Machine-learned estimates follow: all values approximate what the named method would give, and none is a calculation or measurement. Some random noise has been added.

The estimated r2SCAN functional places the segregation energy for Sb occupying one Si site in the interfacial region of HfB2/Si(001) (remark: an idealized interface) at -1.1 eV.
The estimated HSE06 number for the binding energy of the Au interstitial next to the N interstitial in ZrSiO4 (remark: all defects neutral) is 2.10 eV.
Estimated r2SCAN puts the work of separation (relaxed, with the impurity staying on whichever surface gives the lower energy) for the In(101)/rock salt-type VC(001) interface after the addition of Mg at a dose of 4.7e14 cm^-2 (remark: not checked against measurements) at about 1.07 J/m².
With exchange and correlation described by estimated HSE06, the defect-pair binding energy (all species neutral, positive for attraction) for a single Ni interstitial and the Ge monovacancy in adjacent positions in the SiGe, ordered as zinc blende (the real alloy is random) lattice is 3.4 eV.
In this work, the pair binding energy for a complex of the O vacancy and the Co_Si substitutional defect at nearest-neighbour separation in hafnon, HfSiO4 (remark: all defects neutral) at the estimated HSE06 level is about 4.89 eV.
Density functional theory with estimated HSE06 puts the binding energy (cost of moving the two defects far apart, all species neutral) for one Co atom in an interstitial position and a single Pt interstitial in adjacent positions in the GaSb (F-43m) lattice at 0.8 eV.
The predicted relaxed work of separation (impurity left on the energetically preferred surface) for an interface holding N at 3.8 atoms per nm² between Re(0001) and TaN-ended ε-TaN-type TaN(11-21) (remark: this method has passed no lab check, and failed one on pairs that react), using estimated r2SCAN+rVV10, is 3.6 J/m².
Estimated r2SCAN | the interface between Ba(110) and B-ended VB2(0001) (aluminium diboride structure) containing 0.83 ML of S (remark: not checked against measurements) | relaxed separation work (lower of the values for leaving the impurity on the film or on the substrate) | 2.10 J/m2
Note on a substitutional Bi atom at the junction of Sc3Si5 (AlB2 type with ordered vacancies) and SiGe(110) (remark: an idealized interface): segregation energy per dopant atom with estimated r2SCAN is about -1.9 eV.
This section concerns one B atom in an interstitial position adjacent to substitutional Ga on the La site in rhombohedral LaAlO3, whose pair binding energy (energy of the isolated neutral defects minus that of the neutral pair) in estimated HSE06 is 4.48 eV.
With estimated HSE06, the interstitial binding energy (relative to the existing neutral cluster and a distant neutral interstitial, positive if bound) for a vacancy whose nearest neighbours include two Te in Ge (Fd-3m) after capturing the Ti_i defect is about 1.98 eV.
Estimated r2SCAN predicts the dopant segregation energy (best interface site relative to the semiconductor interior, negative if the interface is preferred) for the Sn_Si substitutional defect at the interface of Si(001) with an overlayer of Au (fcc) (remark: an idealized interface) to be -0.64 eV.
Question: For the nearest-neighbour configuration of an interstitial H atom and substitutional W on the Ga site in GaSb, what is the defect-pair binding energy (all species neutral, positive for attraction) in estimated HSE06? Answer: 1.6 eV.
In this work, the relaxed separation work (lower of the values for leaving the impurity on the film or on the substrate) for W(110) deposited over a sheet density of 8.7e14 F atoms per cm² on CaZrO3(001) (orthorhombic perovskite structure) (remark: not checked against measurements) at the estimated r2SCAN level is 1.6 J/m².
Based on estimated r2SCAN, the separation energy per unit area (after relaxation, impurity kept on the side that minimizes the energy) for an overlayer of Au(001) on rock salt-type NaCl(001) with 11.6 Cr atoms per square nanometre at the buried interface (remark: not checked against measurements) is estimated at 0.3 J/m².
Applied to CuAu(101) deposited over 3.0e14 atoms/cm² of Cl on B-ended aluminium diboride-type NbB2(0001) (remark: this method has passed no lab check, and failed one on pairs that react), estimated r2SCAN+rVV10 gives the relaxed separation work (lower of the values for leaving the impurity on the film or on the substrate) as 1.16 J/m2.
Based on estimated HSE06, the pairwise binding energy for substitutional Ga immediately neighbouring S occupying one Ge site in germanium (remark: all defects neutral) is estimated at about 1.34 eV.
